Estimates for ideal, clean interfaces

1. C15 ZrW$_{2}$(110)/hexagonal CdSe(11$\bar{2}$0): ML-predicted r²SCAN+rVV10 (remark: this method failed a lab check: work of separation) interfacial work of separation 2.38 J m⁻²
2. hexagonal NiSb(10$\bar{1}$0)/fcc Ag(111): ML-predicted r²SCAN+rVV10 interfacial work of separation 1.38 J m⁻²